# Neural-network predictions for possibly hypothetical materials

[ML-r2SCAN+rVV10 with HSE06 band edges] NaScO2(0001)/KNbO3(010) stack, fit 3: valence band offset Ev(NaScO2) − Ev(KNbO3) = 2.09 eV